Estimated by a model fitted to DFT

film of Si3Ge (110) [diamond structure (100)] on LaCuOSe (102) by surrogate r²SCAN+rVV10 → work of separation 0.83 J/m²
film of Zn2V2O7 (110) on Mg2V2O7 (010) by surrogate r²SCAN+rVV10 → work of separation 1.07 J/m²
P42/mnm MgSb2O6(001) on P4/nmm PbBrF(001) by surrogate r²SCAN+rVV10 → work of separation 0.44 J/m²
Pm-3m TmIn3(111) on F-43m NiMnSb(111) by surrogate r²SCAN+rVV10 → work of separation 2.22 J/m²
Fm-3m Ca(110) on F-43m AlP(100) by surrogate r²SCAN+rVV10 (remark: this method failed a lab check: work of separation) → work of separation 2.25 J/m²
Pm-3m Ti3AlN(110) on Pna21 BiInO3(010) by surrogate r²SCAN+rVV10 (remark: this method failed a lab check: work of separation) → work of separation 4.28 J/m²
film of Al (111) on TaNi3 (001) by surrogate r²SCAN+rVV10 → work of separation 4.04 J/m²
film of HfSi (110) on CoS2 (100) by surrogate r²SCAN+rVV10 → work of separation 2.15 J/m²
film of ThN (100) on BaGeF6 (10-10) by surrogate r²SCAN+rVV10 (remark: this method failed a lab check: work of separation) → work of separation 1.3 J/m²
film of SrPd2 (111) on LaRh (010) by surrogate r²SCAN+rVV10 → work of separation 1.65 J/m²
P-62m Pd2Ge(11-21) on P63/mmc Hf(10-11) by surrogate r²SCAN+rVV10 → work of separation 3.91 J/m²
film of TiSe2 (0001) on AlSb (110) by surrogate r²SCAN+rVV10 (remark: this method failed a lab check: work of separation) → work of separation 0.31 J/m²
film of FePt (001) on CaSe (100) by surrogate r²SCAN+rVV10 (remark: this method failed a lab check: work of separation) → work of separation 1.3 J/m²
film of XeF4 (10-2) on ZnSe (110) by surrogate r²SCAN+rVV10 → work of separation 0.67 J/m²
film of CsO (010) on cubic ZnS (110) by surrogate r²SCAN+rVV10 → work of separation 0.36 J/m²
interface between Co (0001) and GeO2 (0001) (quartz type) by surrogate r²SCAN+rVV10 (remark: this method failed a lab check: a work of adhesion's change between two substrates) → work of separation 0.34 J/m²
film of GeS (100) on cubic BN (100) by surrogate r²SCAN+rVV10 → work of separation 2.28 J/m²
film of WC (10-10) on BiCuS2 (001) by surrogate r²SCAN+rVV10 (remark: this method failed a lab check: work of separation) → work of separation 1.28 J/m²
film of Ir (100) on CsF (100) by surrogate r²SCAN+rVV10 (remark: this method failed a lab check: work of separation) → work of separation 0.45 J/m²
film of FeRh (100) on Ti3SiC2 (0001) by surrogate r²SCAN+rVV10 → work of separation 4.35 J/m²
film of Re (0001) on Pb2OClF (010) by surrogate r²SCAN+rVV10 (remark: this method failed a lab check: work of separation) → work of separation 0.69 J/m²
film of Tl (0001) on GdAlO3 (110) by surrogate r²SCAN+rVV10 (remark: this method failed a lab check: work of separation) → work of separation 0.4 J/m²
film of LaSn3 (100) on MnPt (101) by surrogate r²SCAN+rVV10 → work of separation 2.34 J/m²
film of Nb2AlC (0001) on LuIr2 (100) by surrogate r²SCAN+rVV10 → work of separation 4.97 J/m²
film of WC (10-10) on NbO (110) by surrogate r²SCAN+rVV10 → work of separation 2.46 J/m²
film of Na (111) on AlAs (110) by surrogate r²SCAN+rVV10 (remark: this method failed a lab check: work of separation) → work of separation 0.86 J/m²
film of Pd4S (100) on Ta2B (101) by surrogate r²SCAN+rVV10 → work of separation 4.95 J/m²
film of K2SO4 (100) on Al4C3 (0001) by surrogate r²SCAN+rVV10 → work of separation 0.43 J/m²
film of Ca2SiO4 (100) on MgAl2Se4 (0001) by surrogate r²SCAN+rVV10 → work of separation 0.32 J/m²
film of YPt3 (110) on FeSe2 (010) by surrogate r²SCAN+rVV10 (remark: this method failed a lab check: work of separation) → work of separation 2.29 J/m²
Pm-3m LaZn(110) on F-43m ZnTe(110) by surrogate r²SCAN+rVV10 (remark: this method failed a lab check: work of separation) → work of separation 1.34 J/m²
film of BaAg5 (10-10) on Ni (111) by surrogate r²SCAN+rVV10 → work of separation 2.33 J/m²